Surrogate-model predictions for real and hypothetical materials (not calculations):

When SrH4P2O6 (P-1) is calculated with ML-r2SCAN+rVV10 (remark: without LO-TO splitting), the maximum zone-center phonon frequency (no LO-TO splitting) is 3172 cm⁻¹.
We ran ML-r2SCAN+rVV10 with HSE06 band edges on the trigonal HfTe$_{2}$(0001)/rhombohedral KNdTe$_{2}$(0001) contact, fit 2 (remark: this method failed a lab check; 4f levels left out) and found that its Schottky barrier Φ$_{n}$ is 1.84 eV.
We ran ML-r²SCAN on B$_{6}$Co$_{6}$Mn$_{6}$Y (R-3m) and found that its heat of formation is -0.29 eV/atom.
We ran ML-r²SCAN on La$_{3}$Mg$_{11}$ (Immm) and found that its ω$_{p}$ is 2.58 eV.